Output of a DFT surrogate for materials that may not exist (not calculations).

ML-HSE06 hybrid DFT predicts that interstitial Na in Na3SmSb2 (P-3m1) (remark: further charges may be stable; 4f levels left out) has an ε(1+/0) − E_v of 0.42 eV.
ML-r2SCAN meta-GGA predicts that Cu₂CdSiSeS₃ (Cm) has a lattice contribution to the thermal conductivity at room temperature (directional average, single isotope per element, r2SCAN + BTE) of 3.9 W m-1 K-1.
ML-HSE06+SOC gives GaP₀.₅As₀.₅/GaSb₀.₈₁₂₅As₀.₁₈₇₅, pseudomorphic on InP(001) (remark: this method failed a lab check) a conduction band lineup (second layer measured from the first layer) of 0.27 eV.
ML-r2SCAN+rVV10 with HSE06 band edges gives P-3m1 ZrS2(0001) on P-6m2 GaSe(0001) a valence band lineup (film measured from the substrate) of -1.26 eV.
ML-r2SCAN meta-GGA predicts that the AgMn₂O₄(10-1) surface (P2/m) has a surface energy of 0.59 J m-2.
ML-r2SCAN and r2SCAN+rVV10 gives Bi₂CaTe₄ (R-3m) a static dielectric constant ε_0 of 36.0.
ML-DD-RSH-CAM predicts that a hafnium atom occupying a lanthanum lattice site in LaMg₂NbN₄ (Pmn2₁) (remark: further charges may be stable) has an ε(1+/0) − E_v of 3.59 eV.
ML-r2SCAN meta-GGA predicts that Mg2SnGeP4 (I-4) has an ion-clamped dielectric constant of 8.2.
ML-r2SCAN meta-GGA predicts that Ni and Al on each other's sites in Ni2Al4Sn2B (I4/mmm) (charge: 0) has a close anti-site pair energy of 2.15 eV.
ML-r2SCANh gives Ca18Ga17SbSe18S27 (P3m1) an enthalpy of formation of -1.52 eV per atom.
ML-r2SCAN meta-GGA gives Y3In4NiAu4 (P4/mmm) a shear modulus of 33.7 GPa.
ML-r2SCAN meta-GGA predicts that La2AuAl6Si4 (C2/m) has a bulk modulus of 86 GPa.